Estimates for ideal, clean interfaces

| Compound | Method | Remark | Result |
|---|---|---|---|
| ScPt3(111)/NiS(11-20) | ML-predicted r2SCAN+rVV10 | - | work of separation per unit area 2.27 J/m2 |
| In(001)/NiAs(10-11) | ML-predicted r2SCAN+rVV10 | - | work of separation per unit area 1.9 J/m2 |
| Hf(0001) on Li3PO4(110) (lithiophosphate structure) | ML-predicted r2SCAN+rVV10 | this method failed a lab check: a work of adhesion's change between two substrates | interface separation energy 0.85 J/m2 |
| CoGe(110)/KErS2(10-14) | ML-predicted r2SCAN+rVV10 | this method failed a lab check: work of separation | work of separation per unit area 0.91 J/m2 |
| Ru2B3(10-10)/Cr3C2(101) | ML-predicted r2SCAN+rVV10 | - | work of separation per unit area 5.32 J/m2 |
| Ca(111)–Ni2B(112) interface | ML-predicted r2SCAN+rVV10 | this method has passed no lab check, and failed one on pairs that react | interface separation energy 3.09 J/m2 |
| Pm-3m ScPt3(111) on Ibam SiS2(100) | ML-predicted r2SCAN+rVV10 | this method failed a lab check: work of separation | work of separation per unit area 0.58 J/m2 |
| Pb(001) on NbC(001) (rock salt structure) | ML-predicted r2SCAN+rVV10 | this method has passed no lab check, and failed one on pairs that react | interface separation energy 0.91 J/m2 |
| Cr(110)–diamond-structured C(110) interface | ML-predicted r2SCAN+rVV10 | this method failed its lab check | interface separation energy 5.85 J/m2 |
| Re(0001)/Au2O3(010) | ML-predicted r2SCAN+rVV10 | this method failed a lab check: work of separation | work of separation per unit area 5.18 J/m2 |
| ZnRh2O4(110)/hexagonal BN(0001) | ML-predicted r2SCAN+rVV10 | - | work of separation per unit area 0.75 J/m2 |
| P6/mmm ScB2(0001) on P4/mmm FePt(001) | ML-predicted r2SCAN+rVV10 | - | work of separation per unit area 5.97 J/m2 |
| P4/nmm ThOTe(001) on P-4m2 AlInP2(100) [zincblende (110)] | ML-predicted r2SCAN+rVV10 | - | work of separation per unit area 0.28 J/m2 |
| TaSi2(10-10)/hexagonal CdS(11-20) | ML-predicted r2SCAN+rVV10 | this method failed a lab check: work of separation | work of separation per unit area 1.54 J/m2 |
| NbAs(103)/LaH2(110) | ML-predicted r2SCAN+rVV10 | - | work of separation per unit area 1.55 J/m2 |
| P4/nmm LaCuOS(001) on Fm-3m NaF(100) | ML-predicted r2SCAN+rVV10 | - | work of separation per unit area 0.45 J/m2 |